Properties predicted by machine learning for real and hypothetical materials (not first-principles results).

C10H14N4S2 [P21/c] by ML-r²SCAN+rVV10 → hole effective mass m_h* 5.7 m_e
Ge2HfO6 [C2/m] by ML-r²SCAN+rVV10, averaged at 300 K → ⟨m_h*⟩ 2.33 m_e
CaNbO6PbY [#40] by ML-DFT (r2SCAN) → hole effective mass m_h* 1.67 m_e
C4H12AlN [#14] by ML-DFT (r2SCAN) → hole effective mass m_h* 7.4 m_e
C22H28N4O6 [#2] by ML-r²SCAN+rVV10 → hole effective mass m_h* 8.8 m_e
C16H14N6O [#2] by ML-r²SCAN+rVV10 → hole effective mass m_h* 8.6 m_e
MnFeSi4Bi2O12 [R3] by ML-r²SCAN+U → hole effective mass m_h* 19.7 m_e
MgN3Re [#39] by ML-DFT (r2SCAN) → hole effective mass m_h* 2.04 m_e
CsBaNp2O7 [R3] by ML-DFT (r2SCAN) → hole effective mass m_h* 18.8 m_e
BiTe3Y [#11] by ML-r²SCAN+rVV10 → hole effective mass m_h* 0.77 m_e
Au8Cd16RbS32Tl7 [#87] by ML-DFT (r2SCAN) → hole effective mass m_h* 1.57 m_e
GdO12PaZr4 [#12] by ML-DFT (r2SCAN) → hole effective mass m_h* 2.32 m_e
Cl5Cs6F [#12] by ML-r²SCAN+rVV10 → hole effective mass m_h* 7.0 m_e
MgHgTe2 [P31m] by ML-r²SCAN+rVV10 → hole effective mass m_h* 0.66 m_e
Al2HfNiO6 [#146] by ML-r²SCAN+U → hole effective mass m_h* 8.6 m_e
GdO12Y7 [#24] by an ML model of a calculation of effective masses (r²SCAN on HSE06's structure, without spin-orbit coupling) → ⟨m_h*⟩ 5.9 m_e